Surrogate-model predictions

* monoclinic ZrO2, complex of Sc on the Zr site and a Zn_Zr substitution: ML-predicted HSE06 energy released by the reaction Sc_Zr(-1) + Zn_Zr(-2) → Sc_Zr–Zn_Zr(-3) -0.25 eV